Surrogate-model predictions:

[ML-r²SCAN with HSE06 band edges] InPO4 in Cmcm, H interstitial defect (remark: further charges may be stable): E(0/+) - E_VBM = 4.00 eV
[ML-r²SCAN+rVV10] TiSi2(111) (C54 structure)/Pd(111) interface (remark: this method failed a lab check): interface separation energy = 4.12 J/m²
[ML-r²SCAN+D3] amorphous Ga11Ge15Si4Te70 (remark: a learned potential made the glass): formation energy = -0.03 eV per atom
[ML-DFT-HSE06] amorphous Al0.92Sc0.08O1.5 (remark: a learned potential made the glass): estimated electronic band gap taking tail states into account = 5.29 eV
[ML-DFT-r2SCAN] Au2Si2SeS3 in C2: hole effective mass = 0.93 m_e
[ML-DFT-r2SCAN] ZnGa2S2O2 in I4mm, at 300 kelvin: lattice thermal conductivity κ_pure of isotopically pure material = 11.7 W m-1 K-1
[ML-DFT-r2SCAN] NdMn4Sb12 in Im-3 (remark: 4f levels left out): estimated bandgap = 0.00 eV
[ML-DFT-r2SCAN] amorphous Si54Al43Sc3 oxynitride with 23% N (remark: a learned potential made the glass): formation energy = -2.53 eV per atom
[ML-DFT-r2SCAN] Se2Sb2C3 in R-3m, neutral C vacancy, C-rich: formation enthalpy = 1.91 eV
[ML-DFT-r2SCAN] amorphous C0.39H0.26N0.25Si0.1 (ρ = 2.561 g/cm³) (remark: a learned potential made the glass): static k value = 7.47
[ML-DFT-r2SCAN] Zr3La2Ga2 in Immm: shear modulus = 31.6 GPa
[ML-r²SCAN with HSE06's shift] amorphous Y81Fe19 oxide (remark: a learned potential made the glass; this method failed a lab check): estimated E_Tauc = 4.36 eV
[ML-r²SCAN with HSE06's shift] amorphous Hf0.5Y0.46Al0.04OxNy (N/(N+O) = 0.19) (remark: a learned potential made the glass; this method failed a lab check): estimated E_Tauc = 3.95 eV
[ML-DFT-r2SCAN] amorphous Y0.61Zr0.26Ta0.13O1.76 (remark: a learned potential made the glass): static k value = 20.7
[ML-r²SCAN+rVV10] KSrVS4 in P21/m: hole effective mass = 1.30 m_e
[ML-DFT-r2SCAN] Sr2RuIrO6 in R-3: compression modulus = 190 GPa
[ML-HSE06 with spin–orbit coupling] ZnSe0.75Te0.25/Si0.1875Ge0.8125 on Sn(001) (remark: this method failed a lab check): conduction band discontinuity ΔEc (positive if higher in Si0.1875Ge0.8125) = -0.37 eV
[ML-r²SCAN+rVV10 with HSE06 band edges] Pd(110) contact to ML PdSe2 (remark: this method failed a lab check): Schottky barrier to the conduction band = 1.05 eV
[ML-r²SCAN+rVV10] Fm-3m BaF2(110) on I4/mmm K2HgO2(001) (remark: this method failed a lab check): work of separation per unit area = 0.43 J/m²
[ML-r²SCAN+U] Y7AlW8O32 in R-3m: shear modulus = 87 GPa
[ML-HSE06 on a learned potential's paths] Zn2OS in I-42d, O vacancy (V_O) diffusion, ion charge: -2, path: the easiest: migration barrier = 1.81 eV
[ML-r²SCAN+rVV10] Ba2Cd3W5O20 in P21/m: hole effective mass = 5.8 m_e
[ML-DFT-r2SCAN] LuBi8In7O24 (211) in P1, from the bulk band edges: IP = 6.01 eV
[ML-r²SCAN+rVV10] Pnma Ca2Si(001)/R-3 MnTiO3(10-14) interface (remark: this method failed a lab check): work of separation per unit area = 1.39 J/m²